ML-r2SCAN meta-GGA predicts that Rb₂GeF₄ in Cmcm has an ε_elec from r2SCAN of 2.36.
ML-r²SCAN and r²SCAN+rVV10 predicts that Ca₄CdIn₂Te₅Se₅ in P1̄ has an ε_inf of 8.5.
ML-HSE06 hybrid DFT predicts that SrCa₃Ga₆Sb₂Te₁₆ in P1̄ has an ε_inf of 8.9.
ML-HSE06 hybrid DFT gives Pb₂O(TiO₃) in P2₁2₁2₁ an ε_inf of 5.02.